Estimates from a network trained on simulations for known or invented materials (not calculations).

We ran ML-DFT-r2SCAN on melt-quenched amorphous (Al2O3)0.333(SiO2)0.373(TiO2)0.147(SrO)0.147 (remark: a learned potential made the glass) and found that its formation energy is -3.12 eV/atom.